ML-GW (G0W0@r2SCAN) gives YTm6B2N9 (P2/c) (remark: 4f levels left out) a predicted Eg of 1.65 eV.
ML-DFT-HSE06 gives Sr2Ir3SbN12 (C2) a predicted Eg of 1.19 eV.
ML-HSE06+D3 predicts that Mg4Zn5TeSe4S4 (P-1) has a predicted Eg of 2.85 eV.
ML-DFT-HSE06 gives BaTiBiW3O9F9 (P2) a predicted Eg of 4.55 eV.
ML-DFT-HSE06 gives H13C11BrO4F (Cm) a predicted Eg of 3.88 eV.
ML-DFT-HSE06 gives Ba2USnAs2O11 (P1) a predicted Eg of 3.36 eV.
ML-DFT-HSE06 gives Ag2WF6 (P42/mnm) a predicted Eg of 1.73 eV.
ML-DFT-HSE06 gives K4Pu2Np2Fe2O17 (Fm-3m) a predicted Eg of 2.04 eV.